# Values estimated by a neural network

| Compound | Space group | Case | Method | Remark | Result |
|---|---|---|---|---|---|
| orthorhombic LaYRu4Si4 | Cmmm | (100) slab | ML-r²SCAN | - | electron work function 3.79 eV |
| bilayer TaFeTe3 | - | - | ML-r2SCAN+rVV10 | this method failed a lab check | interlayer separation energy 0.334 J/m2 |
| orthorhombic Zn2Ga3Al2 | Immm | - | ML-r²SCAN | - | predicted electronic band gap 0.00 eV |
| orthorhombic Zr3Te | Amm2 | - | ML-r²SCAN | - | electrical resistivity at 300 K 100 micro-ohm cm |